Surrogate-model predictions

NaCl-type indium monotelluride (100) with a cubic PtAl(100) overlayer by ML-r2SCAN+rVV10 -> work of separation 1.23 J/m²
trigonal V6C5(0001) with a L12-ordered CuAu3(111) overlayer by ML-r2SCAN+rVV10 -> work of separation 3.43 J/m²
P63/mmc Ti2GaC(10-10) on Fm-3m Co(110) by ML-r2SCAN+rVV10 -> work of separation 2.44 J/m²
cubic gallium antimonide (100) with a tetragonal NbPd3(001) overlayer by ML-r2SCAN+rVV10 (remark: this method failed a lab check: work of separation) -> work of separation 2.77 J/m²
film of titanium nitride (001) on niobium carbide (001) (rock salt type) by ML-r2SCAN+rVV10 (remark: this method has passed no lab check, and failed one on pairs that react) -> work of separation 1.32 J/m²
cubic Cu3Au(110) with a tetragonal tantalum dioxide (110) overlayer by ML-r2SCAN+rVV10 -> work of separation 1.45 J/m²
cubic strontium titanate (100) with a cubic iron(100) overlayer by ML-r2SCAN+rVV10 (remark: this method failed a lab check: work of separation) -> work of separation 3.09 J/m²
Pm-3m YPt3(111) on Cm ScAl3N4(010) [wurtzite (11-20)] by ML-r2SCAN+rVV10 (remark: this method failed a lab check: work of separation) -> work of separation 2.14 J/m²